# Neural-network predictions for possibly hypothetical materials

GeBi2Se4 in bilayer form was studied in ML-r2SCAN+rVV10 (remark: this method failed a lab check), where its work of adhesion equals 0.302 J/m². bilayer Bi4S3Se3 was studied in ML-r2SCAN+rVV10 (remark: this method failed a lab check), where its work of adhesion equals 0.286 J/m². Within ML-r2SCAN+rVV10, Ga2Se5 in bilayer form (remark: this method failed a lab check) is found to have a work of adhesion of 0.282 J/m². NiTe in bilayer form was studied in ML-r2SCAN+rVV10 (remark: this method failed a lab check), where its work of adhesion equals 0.607 J/m². MgBr2 in bilayer form was studied in ML-r2SCAN+rVV10 (remark: this method failed a lab check), where its work of adhesion equals 0.175 J/m². MoZnTeO6 in bilayer form was studied in ML-r2SCAN+rVV10 (remark: this method failed a lab check), where its work of adhesion equals 0.539 J/m². Within ML-r2SCAN+rVV10, CuCl2I in bilayer form (remark: this method failed a lab check) is found to have a work of adhesion of 0.245 J/m². Within ML-r2SCAN+rVV10, bilayer GeSeS (remark: this method failed a lab check) is found to have a work of adhesion of 0.246 J/m².